tetragonal barium titanate (100)/cubic rubidium calcium fluoride (100) interface by ML-r2SCAN+rVV10 with HSE06 band edges -> valence offset (film less substrate) 3.03 eV